Rough figures, taken from calculations and perturbed at random.

Going by approximate PBE0, the transition level above valence band (0/-2) for Si on B's site next to Si on B's site in h-BN (P63/mmc) (remark: Si_B–Si_B(-2) has rearranged away from the named sites) should be 5.16 eV.
What does approximate hybrid DFT (HSE06) give for the binding energy (positive if they attract) (between neutral defects) of the Si–vacancy complex (Si(Ga)–v(O)) in monoclinic gallium sesquioxide? -1.02 eV.
In approximate hybrid DFT (HSE06), the transition level below conduction band (-2/-4) associated with the Ca–Ca complex (Ca(Hf)–Ca(Hf)) in monoclinic hafnium(IV) oxide (remark: the host may rearrange around Ca_Hf–Ca_Hf(-2)) is about 3.38 eV.
Modelling InGaSb2 (112) [P-4m2] [zincblende (110)] deposited on HfO2 (100) [P42/nmc] with approximate r2SCAN+rVV10 with HSE06 band edges, one finds that the valence offset (film less substrate) is 4.21 eV.
If approximate r2SCAN+rVV10 with HSE06 band edges is used for PrOCl (001) [P4/nmm] deposited on Ga2AsP (100) [P-4m2] [zincblende (110)] (remark: 4f levels left out), the resulting valence offset (film less substrate) is about -2.92 eV.
The segregation energy (from the interior of In0.25Ga0.75N) for Bi replacing N at the interface between In0.25Ga0.75N and the GaN(0001) substrate (2.85×10¹⁴ per cm²), according to approximate hybrid DFT (HSE06), is -0.1 eV.
Note that the approximate LDA (Quantum ESPRESSO, on a learned potential's structure) segregation energy per defect for the Ru(10-15) GB with O_i at site 1 is -2.3 eV.
Our approximate hybrid DFT (HSE06) estimate of the binding energy (positive if they attract) (between neutral defects) for the P–O complex (P(Si)–O(i)) in 4H-carborundum is about 0.41 eV.
Entry for As in place of N at the interface of In0.25Ga0.75N on GaN(0001) (0.71×10¹⁴ per cm²): approximate DFT (r2SCAN) shift of the band offsets (In0.25Ga0.75N less GaN) = -0.03 eV.
For reference, the approximate HSE06 + spin-orbit coupling electron barrier from the first layer into the second for an Al0.0625Ga0.9375N/Al0.25Ga0.75N heterostructure, (0001) orientation, at the in-plane lattice constant of Al0.0625Ga0.9375N is about 0.40 eV.
The approximate DFT (r2SCAN) number for the segregation energy at the deepest site of Ba-doped hcp-Co at 600 K is -1.07 eV.
If you need the segregation energy from the bulk for substitutional P on Ge site 4 in atomic layer 3, with 4 Si as nearest neighbours, at an amorphous Ti0.50(Si,Ge)0.50 contact to Si0.5Ge0.5 (sample 2), approximate HSE06 + spin-orbit coupling gives about -0.27 eV.
